These notes report only estimates from a machine-learned model of what the named methods would give, not calculations or measurements. Some random noise has been added.

If ML-estimated hybrid DFT (HSE06) is used for the Pt-H pair (Ptᵢ–Hᵢ) in zinc-blende SiGe (an ordered alloy), the resulting complex binding energy (energy released on pairing) for neutral defects is about 1.70 eV.
Within ML-estimated DFT (r2SCAN), the bulk-to-interface segregation energy for the hydrogen interstitial at the interface of Si(001) with an overlayer of Hf3Ge2 (remark: an idealized interface) comes to -0.85 eV.
The entry for the TiAl(101)-on-Ti-terminated Ti5Si3(10-11) interface carrying 4.9e14 sulfur atoms per square centimetre (remark: not checked against measurements) records the ML-estimated DFT (r2SCAN) impurity-modified work of separation as about 1.4 J m⁻².
In ML-estimated DFT (r2SCAN), the relaxed work of separation (impurity left on the energetically preferred surface) associated with the Au(001)/SnO2(100) stack with chlorine at 0.27 monolayer coverage between the layers (remark: not checked against measurements) is 0.4 J m⁻².
With ML-estimated DFT (r2SCAN), the best-site segregation energy (interface minus semiconductor interior) for a single magnesium atom replacing Si at the interface of Si(111) with an overlayer of RhGa (remark: an idealized interface) is -3.8 eV.
Note that the ML-estimated DFT (r2SCAN) dopant segregation energy (best interface site relative to the semiconductor interior, negative if the interface is preferred) for zinc occupying one Si site sitting between the MoB film and the SiGe(001) surface (remark: an idealized interface) is -1.3 eV.
Next is the Be_Si substitutional defect in the interfacial region of Rh2Si/SiGe(001) (remark: an idealized interface), where ML-estimated DFT (r2SCAN) puts the solute segregation energy (energy with the dopant at its preferred interface site less that with it in the semiconductor) at -1.12 eV.
Within the ML-estimated hybrid DFT (HSE06) approximation, the E_b (neutral pair from neutral constituents, energy cost of separating the pair) for Ag_Ga–Se_N in gallium nitride GaN takes the value 3.4 eV.
The ML-estimated DFT (r2SCAN) result for the segregation energy of substitutional antimony at the interface that Ge(110) forms with FeGe (remark: an idealized interface) is -1.53 eV.
Going by ML-estimated hybrid DFT (HSE06), the binding energy Eb for neutral defects (positive if bound) for Y on Ge's site next to interstitial S in zinc-blende SiGe (F-43m, an ordered alloy) should be 2.4 eV.
Evaluating the binding energy of the complex (neutral pair from neutral constituents, positive means attraction) for H on Si's site next to interstitial Co in diamond cubic Si (Fd-3m) with ML-estimated hybrid DFT (HSE06) gives 3.4 eV.
The ML-estimated hybrid DFT (HSE06) functional places the pairing energy (positive = bound) for neutral pair from neutral constituents for a defect pair of an aluminum interstitial defect and a gallium substitutional on silicon in sinoite (Si₂N₂O) at 6.12 eV.
The entry for Cr(110) deposited over a sheet density of 9.6e14 titanium atoms per cm² on C-terminated WC(0001) (remark: this method has passed no lab check, and failed one on pairs that react) records the ML-estimated r2SCAN+rVV10 relaxed work of adhesion as 3.75 J m⁻².
For the zirconium–nickel complex (Zr_i–Ni_i) in bromellite (beryllium monoxide), ML-estimated hybrid DFT (HSE06) gives the complex binding energy for neutral pair from neutral constituents (positive if bound) as about 1.29 eV.
